Approximate values from a learned model for real and hypothetical materials (not calculations):

According to ML-r²SCAN on a learned potential's paths, O migration by the interstitial mechanism in Sr6Sn2O [Fm-3m] (path: the easiest) has a migration barrier of 0.90 eV.
At the ML-r²SCAN with HSE06 band edges level, Y2C on 6H-SiC(000-1) (remark: this method failed a lab check) shows an electron injection barrier of 2.20 eV.